Output of a DFT surrogate for known or invented materials (not simulated directly):

[ML-r2SCAN] Ti7Ir6 (space group Pm): estimated band gap = 0.00 eV
[ML-r²SCAN+rVV10 with HSE06 band edges] I-42m Cu2WS4(001) on P42/nmc HfO2(100): valence offset (film less substrate) = 0.39 eV
[ML-r2SCAN] Tl3PaF8 (space group Pm-3m): hole mass = 1.97 m_e
[an ML model of a dielectric-dependent hybrid + SOC] junction between β-(AlxGa1−x)2O3 (x = 0.375) and β-AlGaO3 (substrate: β-Al0.5Ga1.5O3(−201)) (remark: this method failed a lab check): electron barrier from the first layer into the second = 0.26 eV
[ML-r²SCAN+rVV10] Ir (110)/1L-HfS2 junction: unrelaxed work of separation = 2.07 J/m²
[ML-HSE06] Ba2GeO4 (space group Pbam): estimated band gap = 3.57 eV
[ML-r2SCAN] MnAu2Sn3 (space group P63/mmc), (0001) surface plane: surface energy = 0.71 J/m2
[ML-r²SCAN+rVV10 with HSE06 band edges] cubic Ir (111)/paraelectric BaAl2O4 (0001) stack (remark: this method failed a lab check): electron barrier = 2.52 eV